Estimates, from a fitted model

# ML-estimated bulk modulus [GPa]; ML-estimated linear expansion coefficient [10⁻⁶/K]; ML-estimated Debye temperature θ_D [kelvins]; ML-estimated formation energy [eV/atom]
MoRu$_{0.75}$Os$_{0.25}$V: 260 7.3 420 -0.17
CrSeBr (Pmmn): 18 19 210 -0.87
RuSeO$_4$: 51 14 330 -0.99
Ni$_5$K$_2$H$_8$Cl$_8$O$_6$: 29 21 290 -1.27
Fe$_{0.94}$Ni$_{0.06}$: 150 12 440 0.01
SrNd2NiO5 (Immm): 130 12 370 -3.00
Zr$_{0.8}$Ti$_{0.2}$S$_{2.92}$: 45 12 300 -1.52
Tm0.6Ce0.4: 31 10 140 -0.06